Properties predicted by machine learning (not calculations).

Na$_{2}$La$_{2}$CuO$_{6}$ (Immm), (010)-oriented surface by ML-r²SCAN => γ$_{surf}$ 0.66 J m-2
NaYSiO$_{4}$ (Pnma), (201)-oriented surface by ML-r²SCAN => γ$_{surf}$ 1.17 J m-2
Zr$_{3}$GaF (Cmcm), (010)-oriented surface by ML-r²SCAN+rVV10 => γ$_{surf}$ 1.48 J m-2
LiBiS$_{2}$ (Pnma), (101)-oriented surface by ML-r²SCAN => γ$_{surf}$ 0.30 J m-2
Ga$_{3}$YS$_{6}$ (P2$_{1}$/m), (001)-oriented surface by ML-r²SCAN => γ$_{surf}$ 0.24 J m-2
Sn$_{3}$PbSe$_{4}$ (I4/mmm), (100)-oriented surface by ML-r²SCAN+rVV10 => γ$_{surf}$ 0.32 J m-2
Na2Mg2US6 (C2/m), (40-1) facet by ML-r²SCAN+rVV10 => γ$_{surf}$ 0.46 J m-2
FrInO (Cmce), (201)-oriented surface by ML-r²SCAN => γ$_{surf}$ 0.23 J m-2
Zr4V2Ni2IrSN (Fd-3m), (110) surface by ML-r²SCAN => γ$_{surf}$ 2.19 J m-2
BaHf$_{3}$Mo$_{2}$O$_{7}$ (P$\bar{3}$1m), (11$\bar{2}$1)-oriented surface by ML-r²SCAN => γ$_{surf}$ 1.30 J m-2
Sr6In5Ga (P4/mmm), (211) surface by ML-r²SCAN => γ$_{surf}$ 0.64 J m-2
Sr$_{3}$Bi$_{5}$ (Fdd2), (100)-oriented surface by ML-r²SCAN => γ$_{surf}$ 0.39 J m-2